Machine-learning estimates, not calculations

estimated HSE gives Ga on Ge's site next to Ni on Si's site in zinc-blende SiGe (F-43m) (an ordered alloy) a binding energy (positive if they attract) (Ga_Ge(-1) + Ni_Si(+1) → Ga_Ge–Ni_Si(0)) of 0.57 eV.